Calculated results with some random noise added

germanium, B atom occupying a Ge site next to a vacancy on the Ge site
functional: approximate HSE06
energy lowering upon pairing, B_Ge(-1) + v_Ge(0) → B_Ge–v_Ge(-1): 0.19 eV

monoclinic HfO2, interstitial O beside Sn on the Hf site
functional: approximate HSE06
charge-neutral pair binding energy: 0.29 eV

α-quartz SiO2, Li_i interstitial beside a B_Si substitution
functional: approximate HSE06
pair binding energy for a Fermi level at the valence band's top: 0.09 eV

diamond cubic Si in Fd-3m, one Sn atom in place of a host Si atom immediately neighbouring an interstitial Cl atom
functional: approximate HSE06
binding energy, neutral complex from neutral partners: -0.32 eV

wurtzite GaN in P63mc, As on N's site next to O on N's site
functional: approximate HSE06
charge-conserving binding energy for As_N(0) + O_N(+1) → As_N–O_N(+1): 0.24 eV

hafnon, HfSiO4, substitutional B on the Si site directly beside the Si_Hf substitutional defect
functional: approximate HSE06
remark: the host may rearrange around B_Si–Si_Hf(+2); the host may rearrange around Si_Hf(+2)
binding energy (Fermi level at the valence band's top): 0.75 eV

HfZrO4 in Pc, La on the Zr sublattice and substitutional Al on the Zr site side by side, an ordered alloy
functional: approximate HSE06
association energy for Al_Zr(-1) + La_Zr(-1) → Al_Zr–La_Zr(-2): 0.48 eV

bixbyite In2O3, complex of substitutional Mo on the In sublattice and the In vacancy
functional: approximate HSE06
remark: the host may rearrange around Mo_In–v_In(+3); v_In(+2) can rearrange into a lower defect; the host may rearrange around v_In(+2)
binding energy at E_F = the host's own trapped hole's level: -0.11 eV

monoclinic ZrO2, F_O substitutional defect as a nearest neighbour of the Sc-on-Zr substitution
functional: approximate HSE06
fixed-charge binding energy for F_O(+1) + Sc_Zr(-1) → F_O–Sc_Zr(0): 0.16 eV

wurtzite ZnO in P63mc, interstitial H in the first coordination shell of the V_Zn defect
functional: approximate HSE06
energy released by the reaction v_Zn(-1) + H_i(+1) → v_Zn–H_i(0): 2.55 eV

anatase TiO2 in I41/amd, F on O's site next to a vacancy of Ti
functional: approximate HSE06
remark: the host may rearrange around F_O–v_Ti(+2); the host may rearrange around v_Ti(0)
binding energy (positive if they attract) (F_O(+1) + v_Ti(0) + h⁺ → F_O–v_Ti(+2)): 0.66 eV

α-Al2O3, Hf_Al-V_Al pair
functional: approximate HSE06
remark: v_Al can rearrange into a lower defect
binding energy of the neutral pair: 6.67 eV

hexagonal La2O3, Al replacing a La atom paired with a Zr_La substitution
functional: approximate HSE06
binding energy of the pair in charge state +1: 0.28 eV

zinc-blende GaAs, nearest-neighbour configuration of the Ga_As substitutional defect and Se substituting for As
functional: approximate HSE06
defect-pair binding energy for Ga_As(0) + Se_As(+1) → Ga_As–Se_As(+1): 0.34 eV

rock-salt MgO, V_O defect paired with F substituting for O at nearest-neighbour distance
functional: approximate HSE06
stabilization energy of the pair in F_O(+1) + v_O(+1) → F_O–v_O(+2): -0.01 eV

cubic BAs in F-43m, As occupying one B site paired with Be occupying one B site at nearest-neighbour distance
functional: approximate HSE06
charge-neutral pair binding energy: 1.39 eV